In place of calculations or measurements, all entries below give a machine-learned model's estimate of what the named method would yield. Some random noise has been added.

In surrogate HSE, the pairing energy (energy cost of separating the pair) for neutral pair from neutral constituents associated with Bi on Ga's site next to Zr on Ga's site in zinc-blende GaAs (F-43m) is 0.6 eV.
Entry for a Sb-on-Hf substitution adjacent to the vanadium interstitial in HfSiO₄ (I4₁/amd, #141): surrogate HSE binding energy Eb (energy cost of separating the pair) for neutral pair from neutral constituents = 2.5 eV.
If you need the relaxed separation work for the interface between Au(111) and TiN(110) (rock salt structure) containing 6.6e14 atoms/cm² of chlorine (remark: this method has passed no lab check, and failed one on pairs that react), surrogate r²SCAN+rVV10 gives 0.3 J m⁻².
Based on surrogate HSE, the binding energy (positive if they attract) (between neutral defects) for the B–Ru complex (B(Si)–Ru(i)) in sinoite (disilicon dinitride oxide) is estimated at about 5.1 eV.
The surrogate r²SCAN value of the relaxed work of separation (cost per unit area of detaching the film, with the impurity on the more favourable face) for the interface between Ta(110) and Ti-terminated Ti2AlN(0001) (211 MAX structure) containing 0.60 ML of hydrogen (remark: not checked against measurements) is 3.8 J m⁻².
With the surrogate r²SCAN functional, the interfacial segregation energy (energy at the preferred interface site, taking the semiconductor interior as zero) for Ru on Ge(001) with indium at a site normally held by Ge at the interface (remark: an idealized interface) works out to -1.0 eV.
The table lists the surrogate HSE binding energy (positive if they attract) (between neutral defects) for Ba on In's site next to Cu on In's site in zinc-blende InP (F-43m) as about 0.5 eV.
Method: surrogate r²SCAN+rVV10; property: work of separation (relaxed separated slabs minus the joined interface, per unit area, with the impurity on its preferred side); structure: SnO2(110) (rutile structure) covered first with sulfur at a dose of 6.2e14 cm^-2 and then with Ru(0001) (remark: this method failed a lab check: a work of adhesion's change between two substrates); value: 0.5 J m⁻².
